crystal  symmetry  functional  birefringence Δn at 589 nm
Ag2ZnGeTe2Se2  C2  ML-r²SCAN+rVV10 shifted to the HSE06 gap  0.33
monoclinic C13H9V2IN4  P21/m  ML-r²SCAN+rVV10 shifted to the HSE06 gap  0.48
monoclinic Ag3AlSc2Se6  P21  ML-r²SCAN+rVV10 shifted to the HSE06 gap  0.164
Pt2SeBr2  I41/amd  ML-r²SCAN+rVV10 shifted to the HSE06 gap  0.56
Cd2Te3O8  C2/c  ML-r²SCAN+U shifted to the HSE06 gap  0.127
tetragonal Y2OS2  P4/nmm  ML-r²SCAN+rVV10 shifted to the HSE06 gap  0.110
monoclinic GaCrV3TaSc3O15  C2/c  ML-r²SCAN+U shifted to the HSE06 gap  0.185
triclinic C6H15RhF6N3P  P-1  ML-r²SCAN+rVV10 shifted to the HSE06 gap  0.093
triclinic TaAlCu2O6  P-1  ML-r²SCAN+U shifted to the HSE06 gap  0.185
orthorhombic ZrTlKSeS2  Cmcm  ML-r²SCAN shifted to the HSE06 gap  0.60
triclinic TaON  P-1  ML-r²SCAN shifted to the HSE06 gap  0.25
monoclinic MoNbZn2O6  P21/m  ML-r²SCAN+U shifted to the HSE06 gap  0.223